Surrogate-model predictions

Q: What does estimated r2SCAN+rVV10 give for P63/mmc Ta2AlC(0001) on P-3m1 BaMg2P2(10-11) (remark: this method failed a lab check: work of separation)?
A: The work of separation is 1.88 J/m².

Q: What does estimated r2SCAN+rVV10 give for Ni₃S₂(011̄2) grown on BiGaO₃(001) (remark: this method failed a lab check: work of separation)?
A: The work of separation is 1.28 J/m².

Task: estimate the estimated r2SCAN+rVV10 result for P63/mmc V2AlC(0001) on I4/mcm Ba3SiO5(110) (remark: this method failed a lab check: work of separation).
Answer: work of separation 1.92 J/m²

Task: estimate the estimated r2SCAN+rVV10 result for Im-3m Mo(110) on R-3m Pt2Te3(0001).
Answer: work of separation 2.12 J/m²

Task: estimate the estimated r2SCAN+rVV10 result for Cr(100) grown on MgIn₂S₄(100) (remark: this method failed a lab check: work of separation).
Answer: work of separation 1.96 J/m²

Q: What does estimated r2SCAN+rVV10 give for VIr₃(100) grown on CaHBr(001) (remark: this method failed a lab check: work of separation)?
A: The work of separation is 0.78 J/m².

Q: What does estimated r2SCAN+rVV10 give for Na(100) grown on MgI₂(0001) (remark: this method failed a lab check: work of separation)?
A: The work of separation is 0.17 J/m².

Q: What does estimated r2SCAN+rVV10 give for TiGa₃(001) grown on LaZn(100)?
A: The work of separation is 2.59 J/m².

Task: estimate the estimated r2SCAN+rVV10 result for Pnma PtGe(011) on P-6m2 NbN(10-12).
Answer: work of separation 3.52 J/m²

Q: What does estimated r2SCAN+rVV10 give for I4mm Pb2ZrTiO6(110) [perovskite (100)] on Pnma BaH2(100)?
A: The work of separation is 1.71 J/m².

Q: What does estimated r2SCAN+rVV10 give for Pm-3m NdCd(100) on P-4m2 Si3Ge(110) [diamond structure (100)] (remark: this method failed a lab check: work of separation)?
A: The work of separation is 3.31 J/m².

Task: estimate the estimated r2SCAN+rVV10 result for ZrTe₂(0001) grown on AgCd₂GaS₄(010) (remark: this method failed a lab check: work of separation).
Answer: work of separation 0.36 J/m²

Q: What does estimated r2SCAN+rVV10 give for P4/mmm FeNi(100) on Pm-3m TmAu(110)?
A: The work of separation is 3.56 J/m².

Task: estimate the estimated r2SCAN+rVV10 result for Ir(110) grown on ScSb(100).
Answer: work of separation 3.26 J/m²

Task: estimate the estimated r2SCAN+rVV10 result for LuS(100) grown on CaZnF₄(101) (remark: this method failed a lab check: work of separation).
Answer: work of separation 1.52 J/m²

Task: estimate the estimated r2SCAN+rVV10 result for V₅Si₃(100) grown on Ti₂InN(101̄0).
Answer: work of separation 2.44 J/m²